In3CoMoRh (Cmc21), (110) surface / ML-RPBE / RPBE adsorption energy of O: 0.03 eV
CaZrGeO5 (P-1, No. 2), La atom occupying a Zr lattice site / ML-HSE06 (remark: further charges may be stable) / trap level E_t − E_v (-1/0): 1.15 eV